Machine-learning estimates for known or invented materials.

[ML-BEEF-vdW, on RPBE's structures] CuInSn intermetallic [F-43m], (111) slab: energy of adsorption E_ad of oxygen at the BEEF-vdW level = 0.8 eV
[an ML model of the study of adsorption in HSE06 (starting from r²SCAN's structures)] ZnGa2GeN4 [Pna2_1], (010) slab: DFT-HSE06 adsorption energy of atomic sulfur = 0.0 eV
[ML-RPBE] Ti3In4BiPt3Se8 [Imm2], (001) surface: RPBE adsorption energy of H = 0.0 eV
[ML-RPBE] CaMgS2 (calcium magnesium sulfide) [P4/mmm], (101) slab: RPBE adsorption energy of O = 1.5 eV
[ML-RPBE] MgCu4Sn intermetallic [F-43m], (111) slab: RPBE adsorption energy of O = 0.4 eV
[an ML model of the study of adsorption in HSE06 (starting from r²SCAN's structures)] Sr2Ti2N3 (strontium titanium nitride) [C2/m], (31-1) slab: DFT-HSE06 adsorption energy of atomic hydrogen = -1.0 eV
[ML-BEEF-vdW, on RPBE's structures] Cu3Au4Al2 intermetallic [C2/m], (001) slab: energy of adsorption E_ad of oxygen at the BEEF-vdW level = 0.6 eV
[ML-RPBE] La2Mg2In intermetallic [C2/m], (110) slab: RPBE adsorption energy of H = -0.6 eV
[an ML model of the study of adsorption in HSE06+D4 (starting from r²SCAN's structures)] Cr7Fe7PdRu intermetallic [Pmm2], (001) slab: energy of adsorption of H2O from the D4-corrected HSE06 hybrid functional = -0.7 eV
[ML-DFT (r2SCAN)] ScMg11Ni intermetallic [C2/m], (010) slab: *CO adsorption energy ΔE from r2SCAN = -1.6 eV
[an ML model of the study of adsorption in HSE06+D4 (starting from r²SCAN's structures)] TbV2Ga4 intermetallic [I4/mmm], (001) slab: Cl adsorption energy (HSE06+D4) = -2.3 eV
[ML-RPBE] InSi6 [Cmmm], (111) surface: adsorption energy of OH calculated with the RPBE functional = -1.0 eV